Estimates from a network trained on simulations for real and hypothetical materials (not first-principles results)

crystal; symmetry; case; functional; remark; result
orthorhombic GeReO4; Cmmm, no. 65; (1 1 1) slab; ML-r2SCAN meta-GGA; -; IP 5.46 eV
h-YInO3(11-20) grown on monoclinic Ga4GeO8(001); -; -; ML-r2SCAN+rVV10 with HSE06 band edges; -; band offset VBM(YInO3) − VBM(Ga4GeO8) 0.57 eV
NiAl(110)/CeO2(111) (fluorite structure) interface; -; -; ML-r2SCAN+rVV10; this method failed a lab check; W_sep 1.48 J/m^2
orthorhombic BeZnTeSe; Pmn2_1, no. 31; Se monovacancy (V_Se); ML-DD-RSH-CAM; further charges may be stable; (−1/0) charge transition level above the VBM 2.28 eV